Machine-learning estimates, not calculations

bixbyite In2O3 (Ia-3), Sn on In's site next to interstitial Cu | ML-predicted HSE06 | binding energy of the complex (Sn$_{\mathrm{In}}$ (q = +1) + Cu$_{\mathrm{i}}$ (q = +2) → (Sn$_{\mathrm{In}}$–Cu$_{\mathrm{i}}$) (q = +3), positive = bound) -0.75 eV
monoclinic ZrO$_2$ (P2$_1$/c, no. 14), copper–tungsten defect pair (Cu$_{\mathrm{i}}$–W$_{\mathrm{Zr}}$) | ML-estimated HSE06 | binding energy of the complex (W$_{\mathrm{Zr}}$ (q = -1) + Cu$_{\mathrm{i}}$ (q = -1) → (W$_{\mathrm{Zr}}$–Cu$_{\mathrm{i}}$) (q = -2), positive = bound) 0.49 eV
GaN, hydrogen–phosphorus defect pair (H$_{\mathrm{i}}$–P$_{\mathrm{Ga}}$) | surrogate HSE06 | binding energy of the complex (P$_{\mathrm{Ga}}$ (q = +2) + H$_{\mathrm{i}}$ (q = +1) → (P$_{\mathrm{Ga}}$–H$_{\mathrm{i}}$) (q = +3), positive = bound) -0.66 eV
beta-Ga2O3 (C2/m), Sn on Ga's site next to interstitial Na | ML-estimated HSE06 | binding energy of the complex (Sn$_{\mathrm{Ga}}$ (q = +1) + Na$_{\mathrm{i}}$ (q = +1) + 2 e⁻ → (Sn$_{\mathrm{Ga}}$–Na$_{\mathrm{i}}$) (q = 0), positive = bound) -0.27 eV